Estimates from a network trained on simulations:

compound, theory, remark, shift in threshold voltage [V]
amorphous SiO2/HfO2 gate stack with 75% Sm–25% Tm oxide dipole layer, ML-DFT-r2SCAN, a learned potential made the glass; this method failed a lab check; the HfO2 is largely crystalline, -0.435